Estimated by a model fitted to DFT

ML-predicted HSE06 gives a W_Al substitution beside substitutional lithium on the lanthanum sublattice in rhombohedral LaAlO3 (remark: shallow levels aren't counted) a transition level above valence band (+2/+1) of 0.21 eV.
surrogate r2SCAN gives diffusing Ba interstitials [+2] in LiTaO3 (rhombohedral) a migration barrier of 2.3 eV.
surrogate HSE06 predicts that magnesium at a hafnium site next to a manganese interstitial in polar orthorhombic HfO2 has a binding energy in the neutral charge state of 5.87 eV.
ML-predicted r2SCAN meta-GGA gives vanadium migration by the interstitial mechanism in GaP [F-43m] (zinc-blende, charge +2) a migration barrier of 1.48 eV.
surrogate r2SCAN predicts that sulfur migration by the interstitial mechanism in AlAs [F-43m] (zinc-blende, charge +2) has a long-range migration barrier of 1.4 eV.
estimated HSE06 gives C at a site normally held by O paired with substitutional Hf on the Y site at nearest-neighbour distance in cubic Y2O3 an energy released by the reaction C_O(+4) + Hf_Y(+1) → C_O–Hf_Y(+5) of -0.66 eV.
surrogate HSE06 gives F on As's site next to a vacancy of Ga in ZB GaAs a E_B (neutral) of 3.29 eV.
ML-HSE06 predicts that a nearest-neighbor pair of a missing Ge atom and Nb at a Ge site in alpha-quartz GeO2 [P3121] has a stabilization energy of the pair in Nb_Ge(+1) + v_Ge(-4) → Nb_Ge–v_Ge(-3) of 3.78 eV.
ML-predicted r2SCAN predicts that diffusing P interstitials, q = +3 in AlN [P63mc] (wurtzite) has an energy barrier for diffusion (excluding formation) of 1.48 eV.
estimated HSE06 gives interstitial Be next to interstitial O in hexagonal La2O3 a defect-pair binding energy for Be_i(+2) + O_i(-2) → Be_i–O_i(0) of 1.19 eV.
surrogate HSE06 gives Cd at a site normally held by Ga paired with the Ga_i defect at nearest-neighbour distance in β-Ga2O3 a complex binding energy with E_F at mid-gap of 1.81 eV.
ML-estimated HSE06 predicts that C on the O sublattice directly beside an extra Na atom between lattice sites in wurtzite ZnO has a binding energy (positive if they attract) (C_O(0) + Na_i(+1) → C_O–Na_i(+1)) of 0.2 eV.
estimated HSE06 gives Zr interstitial [+2] in zinc-blende CdTe a hopping barrier for long-range diffusion of 1.25 eV.
ML-estimated r2SCAN gives interstitially diffusing Fe with charge +3 in SnO2 [P42/mnm] (rutile) a diffusion barrier of 0.56 eV.
ML-estimated r2SCAN predicts that Be atom at an interstitial site in charge state +2 in WSe2 (bulk 2H) has a kinetic barrier to long-range diffusion of 0.74 eV.
estimated HSE06 predicts that the first-neighbour pair formed by a vacancy on the Mg sublattice and interstitial Fe in rock-salt MgO has a complex binding energy for total charge +2 of 3.64 eV.
ML-predicted HSE06 predicts that an As_S substitution next to Si at a Zn site in zinc-blende ZnS [F-43m] has a reaction energy gain for As_S(-1) + Si_Zn(0) → As_S–Si_Zn(-1) of 0.66 eV.
surrogate HSE06 gives substitutional Cl on the C site and Ga on the C sublattice on neighbouring sites in 4H-SiC a binding energy (positive if they attract) (Fermi level at the conduction band's bottom) of 0.1 eV.
ML-HSE06 gives a vacancy of C next to interstitial Li in diamond (remark: shallow levels aren't counted) a 0/-1 level below the conduction band minimum of 2.71 eV.
surrogate HSE06 gives a single Ga atom replacing Ge as a nearest neighbour of the P-on-Si substitution in SiGe, ordered as zinc blende (the real alloy is random) a binding energy evaluated at the conduction band's bottom of 0.63 eV.
estimated HSE06 predicts that the In_Al-Y_Al pair in alpha-Al2O3 [R-3c] has a E_B (neutral) of 0.05 eV.
ML-predicted HSE06 predicts that substitutional Cu on the Si site immediately neighbouring the Al-on-Si substitution in α-quartz SiO2 (remark: shallow levels aren't counted) has a ε(-1/-2) above the valence band maximum of 2.76 eV.
ML-predicted HSE06 gives interstitial Ni next to C at a site normally held by Ce in fluorite CeO2 (remark: shallow levels aren't counted) a position of the +5/+4 level above the VBM of 0.27 eV.
estimated r2SCAN gives the interstitial Al atom carrying total charge -1 in β-Si3N4 a migration barrier of 0.54 eV.